Approximate values: calculated results with some random noise added.

The approximate HSE06 number for the (+1/0) donor level above the valence band of N on O's site next to a vacancy of O in monoclinic ZrO2 (P21/c) is 4.38 eV.
The approximate PBE0 value of the (0/-1) acceptor level above the valence band for a Ti–Y defect pair (Ti(Al)–Y(Al)) in wurtzite AlN (P63mc) is about 5.09 eV.
We consider a Ti–N defect pair (Ti(Si)–N(i)) in 4H-SiC (P63mc) (remark: Ti_Si–N_i can rearrange into a lower defect), for which the approximate r2SCAN (+2/+1) double donor level above the valence band is -0.5 eV.
The approximate HSE06 prediction for the (+1/0) donor level above the valence band of a Ge–C defect pair (Ge(Si)–C(i)) in 4H-SiC (P63mc) is about 1.23 eV.
In approximate HSE06, the (+2/+1) double donor level above the valence band associated with a N–Zr defect pair (N(O)–Zr(Sc)) in cubic Sc2O3 is 1.46 eV.
The (-1/-3) transition level above the valence band for a Ba–Y defect pair (Ba(Hf)–Y(Hf)) in monoclinic HfO2 (P21/c) (remark: Ba_Hf–Y_Hf(-1) has rearranged away from the named sites; the host may rearrange around Ba_Hf–Y_Hf(-1)), according to approximate r2SCAN, is 1.1 eV.
Evaluating the (+3/+1) transition level above the valence band for a Sb–vacancy defect pair (Sb(Sn)–V(O)) in tetragonal rutile SnO2 with approximate PBE0 gives 2.1 eV.
The approximate HSE06 number for the (+2/+1) double donor level above the valence band of a Ta–vacancy defect pair (Ta(Sn)–V(Sn)) in cassiterite (SnO2) (remark: Ta_Sn–v_Sn(+2) can rearrange into a lower defect; the host may rearrange around Ta_Sn–v_Sn(+2); a lower state of Ta_Sn–v_Sn(+2) may be missing; Ta_Sn–v_Sn(+1) can rearrange into a lower defect; the host may rearrange around Ta_Sn–v_Sn(+1); Ta_Sn–v_Sn can rearrange into a lower defect) is 0.8 eV.
In the approximate r2SCAN description of a N–H defect pair (N(B)–H(i)) in h-BN (P63/mmc), the (+1/0) donor level above the valence band is 1.5 eV.
The approximate HSE06 functional places the (+8/+4) transition level above the valence band for a S–Si defect pair (S(O)–Si(Hf)) in monoclinic HfO2 (remark: the host may rearrange around S_O–Si_Hf(+8); S_O–Si_Hf(+8) may not be converged; S_O–Si_Hf(+4) has rearranged away from the named sites; a level of S_O–Si_Hf may be missing) at 1.12 eV.
In the case of an O–vacancy defect pair (O(Se)–V(W)) in 2H-WSe2 (P63/mmc), the (0/-1) acceptor level above the valence band from approximate HSE06 is about 0.0 eV.
For a Lu–Mg defect pair (Lu(Hf)–Mg(Hf)) in monoclinic HfO2 (remark: the host may rearrange around Lu_Hf–Mg_Hf(0); the host may rearrange around Lu_Hf–Mg_Hf(-1)), approximate HSE06 gives the (0/-1) acceptor level above the valence band as about 0.84 eV.
With the approximate HSE06 functional, the (+1/-1) transition level above the valence band for N on O's site next to Ti on Hf's site in HfO2 (Pca21) works out to 1.93 eV.
For C on O's site next to F on O's site in HfZrO4 (Pc, an ordered alloy) (remark: the host may rearrange around C_O–F_O(+7); C_O–F_O(+7) may not be converged; the host may rearrange around C_O–F_O(+5)), the (+7/+5) transition level above the valence band expected from approximate PBE0 is 2.63 eV.
This section concerns Si on Hf's site in HfZrO4 (Pc, an ordered alloy) (remark: some electrons of Si_Hf(-2) may be the host's own), whose (-1/-2) double acceptor level above the valence band in approximate PBE0 is 5.8 eV.
Question: For a B–C defect pair (B(Si)–C(Si)) in β-Si3N4, what is the (+1/0) donor level above the valence band in approximate HSE06? Answer: 0.76 eV.
Within approximate r2SCAN, the (+5/+3) transition level above the valence band for a Hf–N defect pair (Hf(La)–N(O)) in A-type La2O3 (remark: Hf_La–N_O(+5) may not be converged) comes to 0.0 eV.
